ML-r2SCAN+rVV10 gives Na0.46As0.1Se0.44 glass (remark: a learned potential made the glass) a density (d) of 4.02 g/cm^3.